Machine-learning estimates, not calculations

Fe(110)/Ba2ZnN2(101); surrogate r2SCAN+rVV10 (remark: this method failed a lab check: work of separation); separation work: 0.72 J/m2
film of La(001) on TaN(10−11) (ε-TaN structure); surrogate r2SCAN+rVV10 (remark: this method has passed no lab check, and failed one on pairs that react); ideal work of separation (W_sep): 2.74 J/m2
ZrNi3(0001)/Bi2Te3(0001); surrogate r2SCAN+rVV10 (remark: this method failed a lab check: work of separation); separation work: 1.47 J/m2
film of Pd(001) on Sb2O3(100) (valentinite type); surrogate r2SCAN+rVV10 (remark: this method failed a lab check: a work of adhesion's change between two substrates); ideal work of separation (W_sep): 0.93 J/m2
Pb2OClF(111)/AgScSe2(10-10); surrogate r2SCAN+rVV10; separation work: 1.05 J/m2
PrB6(111)/Ba2CaWO6(101); surrogate r2SCAN+rVV10 (remark: this method failed a lab check: work of separation); separation work: 1.22 J/m2
HfTe3(001)/Yb(110); surrogate r2SCAN+rVV10; separation work: 1.61 J/m2
body-centered cubic W(100)/ScSi(111); surrogate r2SCAN+rVV10; separation work: 4.13 J/m2
Pt(111)/Sr3P2O8(0001); surrogate r2SCAN+rVV10 (remark: this method failed a lab check: work of separation); separation work: 0.7 J/m2
Pt3Si(10-1)/tetragonal BaTiO3(110); surrogate r2SCAN+rVV10 (remark: this method failed a lab check: work of separation); separation work: 1.49 J/m2
Cmcm TlI(010) on P41212 TeO2(100); surrogate r2SCAN+rVV10; separation work: 0.35 J/m2
R-3m Bi(0001) on C2/m Ni3Sn4(001); surrogate r2SCAN+rVV10; separation work: 0.85 J/m2
Fd-3m NdPt2(100) on I-42d MgSiAs2(101); surrogate r2SCAN+rVV10 (remark: this method failed a lab check: work of separation); separation work: 2.3 J/m2
SrO2(001)/K2PtCl6(100); surrogate r2SCAN+rVV10; separation work: 0.23 J/m2
BaCu4S3(011)/SnS(100); surrogate r2SCAN+rVV10; separation work: 0.51 J/m2
Al(001) on Mg-ended MgB2(0001) (aluminium diboride structure); surrogate r2SCAN+rVV10 (remark: this method has passed no lab check, and failed one on pairs that react); ideal work of separation (W_sep): 2.02 J/m2